Machine-learning estimates, not calculations

Crystal  Functional  Remark  Work of separation (WoS) [J/m²]
Fd-3m YRh2(111) deposited on P-3m1 TiS2(0001)  surrogate r2SCAN+rVV10  this method failed a lab check: work of separation  2.34
Cmm2 V2MoO8(010) deposited on R-3m NaInSe2(01-12)  surrogate r2SCAN+rVV10  -  0.22
P4/mbm Nb3Si2(100) deposited on Pm-3m TbMg(110)  surrogate r2SCAN+rVV10  -  2.62
P6/mmm YCu5(0001) deposited on Pm-3m NbO(100)  surrogate r2SCAN+rVV10  -  3.15